{"formula": "Ti(101̄1)/1L-Bi₂Te₃ contact", "xc": "ML-r²SCAN+rVV10 with HSE06 band edges", "remark": "this method failed a lab check", "electron barrier height [eV]": -0.61}
{"formula": "monolayer WSi2N4 on TaC(100)", "xc": "ML-r²SCAN+rVV10 with HSE06 band edges", "remark": "this method failed a lab check", "electron barrier height [eV]": 0.39}
{"formula": "Ru(101̄1)/1L-PtTe₂ contact", "xc": "ML-r²SCAN+rVV10 with HSE06 band edges", "remark": "this method failed a lab check", "electron barrier height [eV]": 1.07}
{"formula": "Ir(110)/1L-GaS contact", "xc": "ML-r²SCAN+rVV10 with HSE06 band edges", "remark": "this method failed a lab check", "electron barrier height [eV]": 0.93}
{"formula": "monolayer arsenene on HfTe2", "xc": "ML-r²SCAN+rVV10 with HSE06 band edges", "remark": "this method failed a lab check", "electron barrier height [eV]": 1.27}
{"formula": "In(101)/1L-PtTe₂ contact", "xc": "ML-r²SCAN+rVV10 with HSE06 band edges", "remark": "this method failed a lab check", "electron barrier height [eV]": 0.60}
{"formula": "monolayer BiOI on VN(100)", "xc": "ML-r²SCAN+rVV10 with HSE06 band edges", "remark": "this method failed a lab check", "electron barrier height [eV]": -0.51}
{"formula": "TiN(100)/1L-GaS contact", "xc": "ML-r²SCAN+rVV10 with HSE06 band edges", "remark": "this method failed a lab check", "electron barrier height [eV]": 0.23}
{"formula": "monolayer MoSe2 on CoSi2(110)", "xc": "ML-r²SCAN+rVV10 with HSE06 band edges", "remark": "this method failed a lab check", "electron barrier height [eV]": 0.68}
{"formula": "Au(100)/1L-GeS contact", "xc": "ML-r²SCAN+rVV10 with HSE06 band edges", "remark": "this method failed a lab check", "electron barrier height [eV]": 1.09}
{"formula": "MoSi₂(110)/1L-GeS contact", "xc": "ML-r²SCAN+rVV10 with HSE06 band edges", "remark": "this method failed a lab check", "electron barrier height [eV]": 0.89}
{"formula": "CuZn(110)/1L-WS₂ contact", "xc": "ML-r²SCAN+rVV10 with HSE06 band edges", "remark": "this method failed a lab check", "electron barrier height [eV]": 0.56}
{"formula": "AuAl₂(111)/1L-WSSe (S side down) contact", "xc": "ML-r²SCAN+rVV10 with HSE06 band edges", "remark": "this method failed a lab check", "electron barrier height [eV]": 0.45}
{"formula": "monolayer WS2 on Ir(111)", "xc": "ML-r²SCAN+rVV10 with HSE06 band edges", "remark": "this method failed a lab check", "electron barrier height [eV]": 0.86}
{"formula": "Ga(010)/1L-HfS₂ contact", "xc": "ML-r²SCAN+rVV10 with HSE06 band edges", "remark": "this method failed a lab check", "electron barrier height [eV]": 0.30}
{"formula": "Ca₂N/1L-MoSi₂N₄ contact", "xc": "ML-r²SCAN+rVV10 with HSE06 band edges", "remark": "this method failed a lab check", "electron barrier height [eV]": -0.19}
{"formula": "monolayer GaTe on IrTe2", "xc": "ML-r²SCAN+rVV10 with HSE06 band edges", "remark": "this method failed a lab check", "electron barrier height [eV]": 1.06}
{"formula": "Co(101̄0)/1L-Bi₂Te₃ contact", "xc": "ML-r²SCAN+rVV10 with HSE06 band edges", "remark": "this method failed a lab check", "electron barrier height [eV]": -0.70}
{"formula": "Re(0001)/1L-PdSe₂ contact", "xc": "ML-r²SCAN+rVV10 with HSE06 band edges", "remark": "this method failed a lab check", "electron barrier height [eV]": 1.14}
{"formula": "Ti₂CCl₂/1L-HfS₂ contact", "xc": "ML-r²SCAN+rVV10 with HSE06 band edges", "remark": "this method failed a lab check", "electron barrier height [eV]": 0.25}
{"formula": "Sc(101̄0)/1L-WSe₂ contact", "xc": "ML-r²SCAN+rVV10 with HSE06 band edges", "remark": "this method failed a lab check", "electron barrier height [eV]": 0.85}
{"formula": "NiSi₂(111)/1L-WSSe (Se side down) contact", "xc": "ML-r²SCAN+rVV10 with HSE06 band edges", "remark": "this method failed a lab check", "electron barrier height [eV]": 1.13}
{"formula": "CoSi₂(110)/1L-PdSe₂ contact", "xc": "ML-r²SCAN+rVV10 with HSE06 band edges", "remark": "this method failed a lab check", "electron barrier height [eV]": 1.08}
{"formula": "Ca₂N/1L-WS₂ contact", "xc": "ML-r²SCAN+rVV10 with HSE06 band edges", "remark": "this method failed a lab check", "electron barrier height [eV]": 0.42}
{"formula": "ZrSiSe/1L-MoTe₂ contact", "xc": "ML-r²SCAN+rVV10 with HSE06 band edges", "remark": "this method failed a lab check", "electron barrier height [eV]": 1.16}
{"formula": "Pd(111)/1L-SnSe contact", "xc": "ML-r²SCAN+rVV10 with HSE06 band edges", "remark": "this method failed a lab check", "electron barrier height [eV]": 0.71}
{"formula": "monolayer PtS2 on Ag(111)", "xc": "ML-r²SCAN+rVV10 with HSE06 band edges", "remark": "this method failed a lab check", "electron barrier height [eV]": 0.81}
{"formula": "VSe₂/1L-MoSe₂ contact", "xc": "ML-r²SCAN+rVV10 with HSE06 band edges", "remark": "this method failed a lab check", "electron barrier height [eV]": 1.28}
{"formula": "monolayer PbI2 on Cu3Au(111)", "xc": "ML-r²SCAN+rVV10 with HSE06 band edges", "remark": "this method failed a lab check", "electron barrier height [eV]": 0.00}
{"formula": "NbS₂/1L-PdS₂ contact", "xc": "ML-r²SCAN+rVV10 with HSE06 band edges", "remark": "this method failed a lab check", "electron barrier height [eV]": 1.66}
{"formula": "monolayer ZrS3 on NbSe2", "xc": "ML-r²SCAN+rVV10 with HSE06 band edges", "remark": "this method failed a lab check", "electron barrier height [eV]": 1.06}
{"formula": "Cu(100)/1L-HfS₂ contact", "xc": "ML-r²SCAN+rVV10 with HSE06 band edges", "remark": "this method failed a lab check", "electron barrier height [eV]": 0.29}